Crystal; Space group; System; Functional; Remark; Result
Li2Si2O5; Pbcn; -; ML-DD-r²SCANH; -; predicted bandgap 10.0 eV
MnB9Ir3N(001) slab; #14; -; an ML model of the study of adsorption in HSE06+D4 (starting from r²SCAN's structures); -; adsorption energy of hydrogen from HSE06 with the D4 dispersion correction -0.9 eV
PaVPbO6; #149; -; ML-DFT (r2SCAN); -; hole effective mass m_p* 0.8 m_e
GaAs1−xSbx (x = 0.6875)/MgSe heterojunction, strained to InP (110); -; -; ML-HSE06 with spin–orbit coupling; this method failed a lab check; VBO (GaAs0.3125Sb0.6875 relative to MgSe) 2.5 eV
Al2ZnMg6Ag3Te12; #121; -; ML-DFT (r2SCAN); -; B_0 41 GPa
Zn2MgS3; #44; lithium-for-zinc substitution; ML-r²SCAN with HSE06 band edges; further charges may be stable; acceptor ionization energy (0/-) 0.6 eV
GdTlSeS; #160; -; ML-r²SCAN+rVV10; -; predicted bandgap 1.7 eV
PtSb/AlGaAs2(001); -; -; ML-DFT (r2SCAN); -; interfacial energy σ 0.6 J/m^2
NaZr2Al2N5; P63/mmc; -; ML-DFT (r2SCAN); -; ε_s 23
BaGdCuO5B; #100; -; ML-r²SCAN and HSE06; -; optical dielectric constant 4.0
Ga2Sr2Ge3(010) slab; #63; -; ML-DFT (r2SCAN); -; γ_surf 0.5 J/m^2
HfSn6Rh2; P-62m; -; ML-DFT (r2SCAN); -; formation energy from the elements -0.2 eV per atom